Surrogate-model predictions

monoclinic HfO₂ in P2₁/c, defect pair of an interstitial N atom and substitutional Ba on the Hf site / estimated HSE06 (remark: shallow levels aren't counted) / (-/0) defect level above the top of the valence band 2.4 eV
3C-SiC in F-43m, B on Si's site next to Be on Si's site / surrogate HSE06 (remark: shallow levels aren't counted) / (-/0) defect level above the top of the valence band 0.49 eV
theta-Al₂O₃ in C2/m, defect pair of substitutional Hf on the Al site and substitutional C on the O site / ML-predicted HSE06 (remark: shallow levels aren't counted) / (-/0) defect level above the top of the valence band 4.11 eV